Estimates, from a fitted model

Columns: ML-estimated thermal conductivity [W m⁻¹ K⁻¹]; ML-estimated atomic volume [Å³]; ML-estimated bulk modulus B [GPa]; ML-estimated ΔH_f [eV/atom]
CeNbZn<sub>12</sub>Fe<sub>4</sub>Ir<sub>3</sub> 8.2, 14.93, 134, -0.27
Sr4ErB3O10 1.56, 13.47, 81, -3.25
Ho5(SnSb)2 8.1, 27.1, 66, -1.02
Ca<sub>1.008</sub>Mg<sub>0.984</sub>Fe<sub>0.005</sub>Mn<sub>0.0028</sub>Co<sub>0.0002</sub>C<sub>2</sub>O<sub>6</sub> 5.7, 10.59, 98, -2.39
Fe<sub>2</sub>Si<sub>2</sub>O<sub>7</sub> 7.5, 11.01, 125, -2.46
O3AlP7 8.0, 19.49, 35.1, -1.02
Al6 Ce1 Mn6 5.9, 15.33, 103, -0.31
Sb2P2 (space group R-3m) 16.1, 23.6, 46.3, -0.06
magnesium tin sulfide MgSn<sub>2</sub>S<sub>4</sub> 1.23, 23.0, 39.4, -0.82
Li9Tb6Ti3Se13 1.46, 20.6, 52, -1.59
Ni3Sb2 23.6, 15.44, 131, -0.28
beryllium aluminum chromium oxide BeAl<sub>1.99</sub>Cr<sub>0.01</sub>O<sub>4</sub> 31.2, 8.13, 246, -3.43
Li-La compound LiLa<sub>2</sub> 10.4, 33.0, 24.5, -0.02
titanium nickel antimonide Ti<sub>3</sub>Ni<sub>3</sub>Sb<sub>4</sub> 4.58, 17.22, 121, -0.59
barium iron iridium oxide Ba<sub>3</sub>Fe<sub>2</sub>Ir<sub>3</sub>O<sub>12</sub> 2.82, 13.68, 131, -1.89
sodium bismuth telluride Na<sub>3</sub>BiTe<sub>3</sub> 0.52, 31.7, 18.7, -0.73
Rb<sub>2</sub>TlSbBr<sub>6</sub> 0.330, 38.3, 15.1, -1.24
NbSbIr 7.0, 19.17, 176, -0.44
lithium yttrium lutetium fluoride LiY<sub>0.7</sub>Lu<sub>0.3</sub>F<sub>4</sub> 4.32, 11.83, 83, -4.05
Sr<sub>1.12</sub>Eu<sub>0.88</sub>SiSe<sub>4</sub> 1.03, 27.9, 38.4, -1.65
holmium nickel oxide Ho<sub>1.99</sub>Ni<sub>0.01</sub>O<sub>3</sub> 8.5, 14.80, 152, -3.91
As0.02P0.98 16.9, 20.0, 24.8, -0.02
Sr0.968Ca0.04Mg0.984Fe0.005Mn0.003C2O6 3.54, 11.23, 88, -2.42
TiLaSb 2.02, 26.3, 66, -0.90